R3m Sb2TeSe2(0001) contacted by P6_3/mcm Hf5Si3(10-10); ML-r2SCAN+rVV10 with HSE06 band edges (remark: this method failed a lab check); hole barrier: 0.54 eV
Cs2ZrI6 (Fm-3m); ML-r2SCAN+rVV10 and r2SCAN; mean longitudinal polar phonon: 13.7 meV